Machine-learning estimates, not calculations

estimated r2SCAN+rVV10 run on V (100) [Im-3m]/Gd2BiO2 (103) [I4/mmm] finished: work of separation = 2.5 J/m²
estimated r2SCAN+rVV10 run on Mo3Ga (110) [Pm-3n]/HoN (100) [Fm-3m] (remark: this method failed a lab check: work of separation) finished: work of separation = 2.7 J/m²
estimated r2SCAN+rVV10 run on Cd(0001) on GeO2(110) (rutile structure) (remark: this method failed a lab check: a work of adhesion's change between two substrates) finished: work of separation = 0.7 J/m²
estimated r2SCAN+rVV10 run on Pm-3m LuPd(100) on P-3m1 Sc2C(01-11) finished: work of separation = 2.4 J/m²
estimated r2SCAN+rVV10 run on Pd (100) [Fm-3m]/FeSi (100) [P213] (remark: this method failed a lab check: work of separation) finished: work of separation = 4.3 J/m²
estimated r2SCAN+rVV10 run on film of Ce (001) on ThO2 (111) (remark: this method failed a lab check: a work of adhesion's change between two substrates) finished: work of separation = 1.4 J/m²
estimated r2SCAN+rVV10 run on Pnma Ru2Si(100) on P6222 TaGe2(10-11) finished: work of separation = 4.4 J/m²
estimated r2SCAN+rVV10 run on Nb3B4 (001) [Immm]/Cu3Ge (100) [Pmmn] finished: work of separation = 3.5 J/m²
estimated r2SCAN+rVV10 run on P2/c MgWO4(110) on R-3m SrZrN2(10-14) finished: work of separation = 1.2 J/m²
estimated r2SCAN+rVV10 run on Cu (111) [Fm-3m]/LuRh2 (111) [Fd-3m] finished: work of separation = 3.6 J/m²
estimated r2SCAN+rVV10 run on Ti6Ge5 (010) [Ibam]/BaNb2O6 (010) [C2221] (remark: this method failed a lab check: work of separation) finished: work of separation = 1.2 J/m²
estimated r2SCAN+rVV10 run on Pmmn Cu3Al(021) on P-3m1 SrZn2P2(0001) (remark: this method failed a lab check: work of separation) finished: work of separation = 1.5 J/m²
estimated r2SCAN+rVV10 run on TaSi2 (10-10) [P6422]/ZrOS (110) [P213] (remark: this method failed a lab check: work of separation) finished: work of separation = 1.7 J/m²
estimated r2SCAN+rVV10 run on HoAs (100) [Fm-3m]/Ti8C5 (01-12) [R-3m] finished: work of separation = 1.7 J/m²
estimated r2SCAN+rVV10 run on TiN (100) [Fm-3m]/Ti2AlN (0001) [P63/mmc] finished: work of separation = 3.2 J/m²
estimated r2SCAN+rVV10 run on Cu (110) [Fm-3m]/LiGa (110) [Fd-3m] finished: work of separation = 2.7 J/m²
estimated r2SCAN+rVV10 run on NiSb (10-11) [P63/mmc]/Y2C (10-14) [R-3m] finished: work of separation = 2.8 J/m²
estimated r2SCAN+rVV10 run on Ti3Se4 (10-10) [P63/m]/Pd2Si (10-10) [P-62m] finished: work of separation = 1.8 J/m²
estimated r2SCAN+rVV10 run on LaSn3 (100) [Pm-3m]/Na3AgO2 (001) [Ibam] (remark: this method failed a lab check: work of separation) finished: work of separation = 0.9 J/m²
estimated r2SCAN+rVV10 run on I4/mcm Nb5Si3(110) on Fm-3m LaBi(100) finished: work of separation = 1.9 J/m²
estimated r2SCAN+rVV10 run on NdHg (100) [Pm-3m]/ScAl3 (110) [Pm-3m] finished: work of separation = 2.4 J/m²
estimated r2SCAN+rVV10 run on Yb (110) [Fm-3m]/OsAl2 (001) [I4/mmm] (remark: this method failed a lab check: work of separation) finished: work of separation = 1.8 J/m²
estimated r2SCAN+rVV10 run on I4/m Nb5Se4(100) on P63/m Nb3S4(10-10) finished: work of separation = 1.8 J/m²
estimated r2SCAN+rVV10 run on Cs (100) [Im-3m]/NbAs (101) [I41md] finished: work of separation = 1.4 J/m²
estimated r2SCAN+rVV10 run on Pm-3m MgAu(100) on Pnma K2SO4(001) (remark: this method failed a lab check: work of separation) finished: work of separation = 0.3 J/m²
estimated r2SCAN+rVV10 run on P63/mcm Hf5Ge3(10-10) on P-4m2 Ga2AsP(112) [zincblende (110)] (remark: this method failed a lab check: work of separation) finished: work of separation = 2.6 J/m²
estimated r2SCAN+rVV10 run on Pt3Sn(111) on N-ended Ta2N(0001) (ε-Fe2N structure) (remark: this method has passed no lab check, and failed one on pairs that react) finished: work of separation = 2.3 J/m²
estimated r2SCAN+rVV10 run on Mo (110) [Im-3m]/Ru (10-11) [P63/mmc] finished: work of separation = 6.1 J/m²
estimated r2SCAN+rVV10 run on I4/mmm In(101) on Pm-3m SrTiO3(100) (remark: this method failed a lab check: work of separation) finished: work of separation = 0.7 J/m²
estimated r2SCAN+rVV10 run on BaTiO3 (100) [P4mm]/BaCu2O2 (001) [I41/amd] finished: work of separation = 2.6 J/m²
estimated r2SCAN+rVV10 run on ScB2 (0001) [P6/mmm]/BeO (11-20) [P63mc] (remark: this method failed a lab check: work of separation) finished: work of separation = 1.2 J/m²
estimated r2SCAN+rVV10 run on Cmce CoGe2(110) on Im-3m Ta(110) finished: work of separation = 4.6 J/m²